Task: estimate the ML-r2SCAN result for the orthorhombic TbCoC₂ (031) surface (space group Amm2, orthorhombic).
Answer: surface energy 1.85 J/m2

Task: estimate the ML-HSE06+SOC result for the CdSe/Hg₀.₅Mg₀.₅S₀.₅₆₂₅Se₀.₄₃₇₅ heterojunction, strained to Al₀.₀₆₂₅Ga₀.₉₃₇₅Sb (001) (remark: this method failed a lab check).
Answer: electron barrier from the first layer into the second -0.01 eV